Calculated results with some random noise added

rhombohedral LaAlO<sub>3</sub>, vacancy–hafnium complex (V<sub>O</sub>–Hf<sub>Al</sub>)
functional: approximate HSE
pair binding energy for Hf<sub>Al</sub><sup>+</sup> + V<sub>O</sub><sup>+</sup> -> (Hf<sub>Al</sub>-V<sub>O</sub>)<sup>2+</sup> (positive = bound): -0.21 eV

alpha-quartz SiO2 [P3221], Al on Si's site next to Sn on Si's site
functional: approximate HSE
E(0/-) - E<sub>VBM</sub>: 1.98 eV

cubic In<sub>2</sub>O<sub>3</sub>, silicon–carbon complex (Si<sub>In</sub>–C<sub>O</sub>)
functional: approximate HSE
remark: C_O–Si_In(+4) has rearranged away from the named sites; C_O–Si_In(+3) has rearranged away from the named sites
E(4+/3+) - E<sub>VBM</sub>: 1.92 eV

HfZrO4 [Pc], F on O's site next to a vacancy of O, an ordered alloy
functional: approximate HSE
pair binding energy for neutral pair from neutral constituents (positive = bound): 0.68 eV

monoclinic ZrO<sub>2</sub> [P2<sub>1</sub>/c], titanium–scandium complex (Ti<sub>Zr</sub>–Sc<sub>Zr</sub>)
functional: approximate HSE
pair binding energy for Sc<sub>Zr</sub><sup>-</sup> + Ti<sub>Zr</sub><sup>-</sup> -> (Sc<sub>Zr</sub>-Ti<sub>Zr</sub>)<sup>2-</sup> (positive = bound): 0.5 eV

2H-WSe<sub>2</sub>, vacancy–vacancy complex (V<sub>Se</sub>–V<sub>Se</sub>)
functional: approximate HSE
pair binding energy for V<sub>Se</sub><sup>-</sup> + V<sub>Se</sub><sup>0</sup> -> (V<sub>Se</sub>-V<sub>Se</sub>)<sup>-</sup> (positive = bound): 0.25 eV

cadmium telluride CdTe, vacancy–gallium complex (V<sub>Cd</sub>–Ga<sub>Cd</sub>)
functional: approximate HSE
E(+/-) - E<sub>VBM</sub>: 0.44 eV

ZnTe [F-43m], Cl on Te's site next to N on Te's site
functional: approximate HSE
pair binding energy for E<sub>F</sub> at the VBM (positive = bound): 0.31 eV